Within ML-r2SCAN+rVV10, amorphous 54.4La2O3·40SrO·5.6Al2O3 (remark: a learned potential made the glass) is found to have a density of 5.61 g/cm³.
amorphous 43.6MgO·21.2Y2O3·21.8HfO2·13.3SiO2 was studied in ML-r2SCAN+rVV10 (remark: a learned potential made the glass), where its density equals 5.25 g/cm³.
Within ML-r2SCAN+rVV10, amorphous Zn67Sn28Se5 oxide (remark: a learned potential made the glass) is found to have a density of 5.95 g/cm³.
a-Ge21Te32Se47 was studied in ML-r2SCAN+rVV10 (remark: a learned potential made the glass), where its density equals 4.70 g/cm³.
Within ML-r2SCAN+rVV10, a-Si0.53Al0.4P0.07O0.937N0.599 (remark: a learned potential made the glass) is found to have a density of 2.87 g/cm³.
amorphous 43.5TiO2·17.6Al2O3·23.5SiO2·15.3MgO was studied in ML-r2SCAN+rVV10 (remark: a learned potential made the glass), where its density equals 3.23 g/cm³.
a-Al0.86La0.08Y0.06O1.036N0.309 was studied in ML-r2SCAN+rVV10 (remark: a learned potential made the glass), where its density equals 3.63 g/cm³.
Within ML-r2SCAN+rVV10, amorphous 74SiO2·20PbO·6HfO2 (remark: a learned potential made the glass) is found to have a density of 3.94 g/cm³.
Within ML-r2SCAN+rVV10, amorphous Ge1Si4S51Te44 (remark: a learned potential made the glass) is found to have a density of 4.05 g/cm³.
amorphous S86Ti14 oxide was studied in ML-r2SCAN+rVV10 (remark: a learned potential made the glass), where its density equals 3.04 g/cm³.
Within ML-r2SCAN+rVV10, amorphous Hf66Al19Ti8Ni7 oxide (remark: a learned potential made the glass) is found to have a density of 7.99 g/cm³.
Within ML-r2SCAN+rVV10, amorphous Sb6Zn5Si89 (remark: a learned potential made the glass) is found to have a density of 3.74 g/cm³.
Within ML-r2SCAN+rVV10, a-(SnO2)0.8(ZnO)0.147(Ga2O3)0.053 (remark: a learned potential made the glass) is found to have a density of 6.40 g/cm³.
Within ML-r2SCAN+rVV10, amorphous 65ZnO·20WO3·15GeO2 (remark: a learned potential made the glass) is found to have a density of 5.76 g/cm³.
Within ML-r2SCAN+rVV10, amorphous Sr38Al35Nb27 oxide (remark: a learned potential made the glass) is found to have a density of 4.09 g/cm³.
Within ML-r2SCAN+rVV10, amorphous Cr48Ta28Si24 oxide (remark: a learned potential made the glass) is found to have a density of 4.69 g/cm³.